1. K3PuO4(OH)2·2H2O (space group P21/c): ML-HSE estimated band gap 3.78 eV
2. C13H15IO7 (space group P1): ML-HSE estimated band gap 4.40 eV
3. Fe1 Mn1 O4 Ti1 (space group Imma): ML-GW (G0W0 from HSE06) estimated band gap 1.69 eV
4. Ag1 Ga1 O4 Ra2 (space group P-1): ML-HSE estimated band gap 3.32 eV